At 300 K, P1 Mg0.1Zn0.9Ga2TeSe3 has an ML-estimated bandgap of 2.37 electron volts.
Here, BaZnI2Br2 has an ML-estimated P-wave velocity of 2.6 km/s.
Fe2Mo3N | ML-estimated polycrystalline bulk modulus | 330 GPa
Sn3AgAlO8 is known to have a room-temperature ML-estimated band-gap energy of 2.5 eV.